ML-DFT (r2SCAN) predicts that YbNi₂H₂ in C2/c, monoclinic has an elastic constant (C44) of 41 GPa. ML-DFT (r2SCAN) gives YZr₄Nb₂Pt₂ in Cm, monoclinic an elastic constant (C44) of 50 GPa. ML-DFT (r2SCAN) gives Sc4MoGeN2 in P-6m2 an elastic constant (C44) of 83 GPa. ML-DFT (r2SCAN) predicts that ScAlSiO₅ in Pmmn, orthorhombic has an elastic constant (C44) of 89 GPa. ML-DFT (r2SCAN) predicts that MnGe₂ in I4/mcm, tetragonal has an elastic constant (C44) of 57 GPa. ML-DFT (r2SCAN) predicts that Mg₃Ga₆Ni in Immm, orthorhombic has an elastic constant (C44) of 26 GPa. ML-DFT (r2SCAN) predicts that Zr₂ZnP₂Ir in C2/m, monoclinic has an elastic constant (C44) of 79 GPa. ML-DFT (r2SCAN) gives Ca3TiIrO7 in I4mm an elastic constant (C44) of 60 GPa. ML-DFT (r2SCAN) predicts that Na₂Al(OH)₄Br in P4/nmm, tetragonal has an elastic constant (C44) of 15 GPa. ML-DFT (r2SCAN) gives SrLaCu in Pmma, orthorhombic an elastic constant (C44) of 11 GPa. ML-DFT (r2SCAN) predicts that Sr₁₂Zr₁₅Sc₃O₇ in I4, tetragonal has an elastic constant (C44) of 33 GPa. ML-DFT (r2SCAN) gives Ca₂Ta₂Ru in I4/mmm, tetragonal an elastic constant (C44) of 23 GPa. ML-DFT (r2SCAN) gives Ni₁₂PtGa₃ in P4/mmm, tetragonal an elastic constant (C44) of 125 GPa. ML-r2SCAN+rVV10 predicts that tantalum oxytrifluoride (TaOF₃) in Aem2, orthorhombic has an elastic constant (C44) of 35 GPa. ML-DFT (r2SCAN) predicts that LaCu2Pd in Cmcm has an elastic constant (C44) of 22 GPa. ML-r2SCAN+rVV10 predicts that Sn10S3 in R-3m has an elastic constant (C44) of 28 GPa.